Machine-learning estimates, not calculations

ML-r2SCAN+rVV10 predicts that monoclinic As2S3(010) on a cubic Rb2O(111) substrate has an interface separation energy of 0.4 J/m2.
ML-r2SCAN+rVV10 predicts that tetragonal Ag2BaGeS4(001) on a cubic CdTe(100) substrate has an interface separation energy of 0.7 J/m2.
ML-r2SCAN+rVV10 gives cubic ZrRh3(100) on a cubic ScS(100) substrate an interface separation energy of 2.8 J/m2.
ML-r2SCAN+rVV10 gives hexagonal Mg(0001) on a cubic ZrRu(111) substrate an interface separation energy of 3.1 J/m2.